# Estimates from a network trained on simulations

compound & space group & method & efficiency of an ideal solar cell 0.5 μm thick by direct absorption [%] \\
\hline
monoclinic Si$_6$H$_2$C$_4$N$_4$O$_{13}$ & P2$_1$/c & ML-r2SCAN shifted to the HSE06 gap & 0 \\
Ba3RaSrP3O12F & Pc & ML-r2SCAN shifted to the HSE06 gap & 0 \\
monoclinic BaLiKCl$_4$ & P2$_1$/m & ML-r2SCAN+rVV10 shifted to the HSE06 gap & 0 \\
monoclinic TaPbRbS$_4$ & P2$_1$/m & ML-r2SCAN+rVV10 shifted to the HSE06 gap & 2 \\
NiMnF4 & Cmmm & ML-r2SCAN+U shifted to the HSE06 gap & 0 \\
trigonal Al$_5$Sb$_3$Te$_3$ & P$\bar{3}$ & ML-r2SCAN+rVV10 shifted to the HSE06 gap & 12 \\
orthorhombic AcI$_2$F & Cmcm & ML-r2SCAN+rVV10 shifted to the HSE06 gap & 0 \\
tetragonal Ni$_5$Cu$_2$O$_8$ & P4/mnc & ML-r2SCAN+U shifted to the HSE06 gap & 15 \\
cubic RuSeS & P2$_1$3 & ML-r2SCAN shifted to the HSE06 gap & 14 \\
monoclinic Rh$_2$GdRb$_3$O$_6$ & C2/m & ML-r2SCAN shifted to the HSE06 gap & 2 \\
triclinic Sn$_2$CrRbF$_8$ & P$\bar{1}$ & ML-r2SCAN+U+rVV10 shifted to the HSE06 gap & 0 \\
rhombohedral Fe$_2$P$_2$Se$_6$ & R$\bar{3}$ & ML-r2SCAN+rVV10 shifted to the HSE06 gap & 22 \\